Surrogate-model predictions for possibly hypothetical materials (not simulated directly).

amorphous Ti₀.₄₉Ca₀.₄₄Al₀.₀₇O₁.₅₂₅ by ML-r2SCAN with HSE06's shift (remark: a learned potential made the glass; this method failed a lab check) => predicted Tauc-plot optical bandgap 4.56 eV